Crystal	Space group	System	Theory	Result
magnesium manganese barium nitride (Mg3Mn2Ba5N10)	#156	-	ML-DFT (r2SCAN)	magnitude of the spin polarization at the Fermi level 82.2 %
Ti2TlCu7Te7Se	#2	at 300 K	ML-r²SCAN+rVV10	median relaxation time τ of the heat carriers 6.7 ps
calcium rhodium silicide (Ca3Rh2Si4)	#12	-	ML-DFT (r2SCAN)	plasma frequency along the direction where it is lowest 2.17 eV
NaLaCaWO6(010) surface	#11	-	ML-r²SCAN+U	predicted Eg(surface) 3.32 eV
Sr3UO6	P21/c	-	ML-hybrid DFT (HSE06)	predicted minimum vertical band gap in the presence of SOC 3.85 eV
Sc3MnNi8 intermetallic	#160	-	ML-DFT (r2SCAN)	worst-axis ρ0λ 18.1 ×10⁻¹⁶ Ω m²
Nd5Ir3 intermetallic	#130	-	ML-DFT (r2SCAN)	11 component of the elastic stiffness tensor in Voigt notation 108 GPa
Al(100)/Ti2AlN(10-10)	-	-	ML-r²SCAN+rVV10	work function of Al minus that of Ti2AlN 0.29 eV
Mn2MoCo9	P4/mmm	-	ML-DFT (r2SCAN)	sound velocity vT (shear mode) 3.30 km/s
ZnSiF6	#14	at 300 K	ML-DFT (r2SCAN)	heat-capacity-weighted relative anharmonic linewidth (% of phonon frequency) 2.78
barium praseodymium cobalt oxide (Ba2Pr2Co4O11)	#10	-	ML-r²SCAN+U	66 component of the elastic stiffness tensor in Voigt notation 78.9 GPa
PoO(SeO3)	#83	-	ML-r²SCAN shifted to the HSE06 gap	Δn(589 nm) 0.164